Learned estimates of DFT results for materials that may not exist.

ML-r2SCAN meta-GGA run on amorphous HfZrOxNy (Hf:Zr = 78:22, O:N = 50:50) (remark: a learned potential made the glass) finished: static dielectric constant = 26.4
ML-r2SCAN meta-GGA run on glassy 80.2HfO2·19.8K2O (remark: a learned potential made the glass) finished: static dielectric constant = 14.4
ML-r2SCAN meta-GGA run on amorphous La0.47Al0.46Zr0.07O1.535 (remark: a learned potential made the glass) finished: static dielectric constant = 17.7
ML-r2SCAN meta-GGA run on amorphous Sn0.71Ge0.29O2 (remark: a learned potential made the glass) finished: static dielectric constant = 13.0
ML-r2SCAN meta-GGA run on amorphous Si0.51Ca0.37B0.07P0.05O1.62 (remark: a learned potential made the glass) finished: static dielectric constant = 7.26
ML-r2SCAN meta-GGA run on amorphous La0.57Ta0.43O1.93 (remark: a learned potential made the glass) finished: static dielectric constant = 21.7
ML-r2SCAN meta-GGA run on amorphous Al0.69Mg0.23P0.08O1.465 (remark: a learned potential made the glass) finished: static dielectric constant = 8.1
ML-r2SCAN meta-GGA run on amorphous Ta0.81Zr0.12Nb0.07O2.44 (remark: a learned potential made the glass) finished: static dielectric constant = 19.8
ML-r2SCAN meta-GGA run on amorphous N43Sc35H22 at 2.802 g/cm³ (remark: a learned potential made the glass) finished: static dielectric constant = 15.9
ML-r2SCAN meta-GGA run on amorphous Te0.5Ca0.2Mg0.2B0.1O1.55 (remark: a learned potential made the glass) finished: static dielectric constant = 13.9
ML-r2SCAN meta-GGA run on amorphous SiAlOxNy (Si:Al = 80:20, O:N = 54:46) (remark: a learned potential made the glass) finished: static dielectric constant = 6.81
ML-r2SCAN meta-GGA run on amorphous Hf0.68Lu0.19Si0.13O1.905 (remark: a learned potential made the glass) finished: static dielectric constant = 15.8
ML-r2SCAN meta-GGA run on amorphous Ni56Si21Co14Al9 oxide (remark: a learned potential made the glass) finished: static dielectric constant = 9.5
ML-r2SCAN meta-GGA run on amorphous Ge0.3Te0.28Se0.42 (remark: a learned potential made the glass) finished: static dielectric constant = 13.4
ML-r2SCAN meta-GGA run on amorphous HfBaLaSiOxNy (Hf:Ba:La:Si = 47:31:11:11, O:N = 58:42) (remark: a learned potential made the glass) finished: static dielectric constant = 17.5
ML-r2SCAN meta-GGA run on amorphous Ge0.4Te0.13Se0.47 (remark: a learned potential made the glass) finished: static dielectric constant = 14.9